Estimated by a model fitted to DFT

Calculations on a film of AlB2-type YSi2(11-20) on NbRh3(110) with ML-r2SCAN+rVV10 yield an interface separation energy of 4.48 J m⁻².
Calculations on a film of Ag(111) on SrSn(010) with ML-r2SCAN+rVV10 yield an interface separation energy of 1.12 J m⁻².
With ML-r2SCAN+rVV10, we obtain for Fm-3m MgSe(100) on Pm-3m RbGeI3(100) an interface separation energy of 0.25 J m⁻².
With ML-r2SCAN+rVV10, we obtain for a film of CuAlTe2(001) on RbMnF3(100) an interface separation energy of 0.46 J m⁻².
Calculations on Al(001) on WSi2(110) (molybdenum disilicide structure) with ML-r2SCAN+rVV10 (remark: this method has passed no lab check, and failed one on pairs that react) yield a work of interfacial separation per unit area of 2.71 J m⁻².
Calculations on a film of Pt(100) on tetragonal YSi2(001) with ML-r2SCAN+rVV10 yield an interface separation energy of 5.9 J m⁻².
Calculations on I4/mmm MoSi2(001) on Fm-3m CdF2(110) with ML-r2SCAN+rVV10 (remark: this method failed a lab check: work of separation) yield an interface separation energy of 1.66 J m⁻².
With ML-r2SCAN+rVV10, we obtain for a film of Pt(110) on CaWO4(001) (remark: this method failed a lab check: work of separation) an interface separation energy of 0.98 J m⁻².
Calculations on a film of NdCd(110) on VRh3(100) with ML-r2SCAN+rVV10 yield an interface separation energy of 3.61 J m⁻².
Calculations on a film of LaCd(110) on Cu3VSe4(110) with ML-r2SCAN+rVV10 (remark: this method failed a lab check: work of separation) yield an interface separation energy of 1.61 J m⁻².
Calculations on a film of Li(110) on MoB2(10-11) with ML-r2SCAN+rVV10 yield an interface separation energy of 3.21 J m⁻².
With ML-r2SCAN+rVV10, we obtain for a film of bcc W(100) on ZnSiAs2(110) (remark: this method failed a lab check: work of separation) an interface separation energy of 3.33 J m⁻².
Calculations on a film of Ir4Si5(100) on MgB2(0001) with ML-r2SCAN+rVV10 yield an interface separation energy of 3.06 J m⁻².
Calculations on I4/mcm Cr5B3(101) on Pm-3m LaPb3(100) with ML-r2SCAN+rVV10 yield an interface separation energy of 2.68 J m⁻².
Calculations on a film of Al(111) on Ac(100) with ML-r2SCAN+rVV10 yield an interface separation energy of 1.87 J m⁻².
Calculations on a film of BiInO3(100) on LaScO3(100) with ML-r2SCAN+rVV10 yield an interface separation energy of 2.56 J m⁻².
With ML-r2SCAN+rVV10, we obtain for a film of BaAgP(10-10) on Ca2PI(10-14) an interface separation energy of 0.93 J m⁻².
Calculations on a film of Y2C(0001) on cubic ZrO2(111) with ML-r2SCAN+rVV10 (remark: this method failed a lab check: work of separation) yield an interface separation energy of 2.21 J m⁻².
With ML-r2SCAN+rVV10, we obtain for a film of Ru7B3(0001) on Ge2Sb2Te5(0001) (remark: this method failed a lab check: work of separation) an interface separation energy of 2.74 J m⁻².
With ML-r2SCAN+rVV10, we obtain for P63/mmc Nb2GaC(0001) on Fd-3m YPt2(110) an interface separation energy of 4.52 J m⁻².
Calculations on NiSi2(111) (fluorite structure) with a Pd(001) overlayer with ML-r2SCAN+rVV10 (remark: this method has passed no lab check, and failed one on pairs that react) yield a work of interfacial separation per unit area of 4.2 J m⁻².
Calculations on I41/amd TaBO4(110) on Pnma GeSe(100) with ML-r2SCAN+rVV10 yield an interface separation energy of 0.2 J m⁻².
Calculations on a film of SnF3(100) on InGaSb2(100) [zincblende (110)] with ML-r2SCAN+rVV10 yield an interface separation energy of 0.4 J m⁻².
Calculations on a film of V3Sn(111) on ThNi2(0001) with ML-r2SCAN+rVV10 yield an interface separation energy of 5.07 J m⁻².
With ML-r2SCAN+rVV10, we obtain for a film of LiPd(0001) on PtSn2(110) an interface separation energy of 2.14 J m⁻².
Calculations on NiGe(011) (MnP structure) with a K(110) overlayer with ML-r2SCAN+rVV10 (remark: this method has passed no lab check, and failed one on pairs that react) yield a work of interfacial separation per unit area of 1.23 J m⁻².
Calculations on a film of RuAl2(111) on PtS(110) with ML-r2SCAN+rVV10 yield an interface separation energy of 2.64 J m⁻².
Calculations on Pm-3m MgPd(111) on Fd-3m HfW2(100) with ML-r2SCAN+rVV10 yield an interface separation energy of 4.01 J m⁻².
Calculations on B-ended YB2(0001) (aluminium diboride structure) with a CuAu(101) overlayer with ML-r2SCAN+rVV10 (remark: this method has passed no lab check, and failed one on pairs that react) yield a work of interfacial separation per unit area of 3.74 J m⁻².
With ML-r2SCAN+rVV10, we obtain for a film of IrGe(011) on MoP(10-11) an interface separation energy of 2.99 J m⁻².
Calculations on P63/mmc Co(10-11) on P63/mmc MoSe2(0001) with ML-r2SCAN+rVV10 (remark: this method failed a lab check: work of separation) yield an interface separation energy of 1.13 J m⁻².
With ML-r2SCAN+rVV10, we obtain for a film of TbMg(100) on LaFeO3(100) (remark: this method failed a lab check: work of separation) an interface separation energy of 2.96 J m⁻².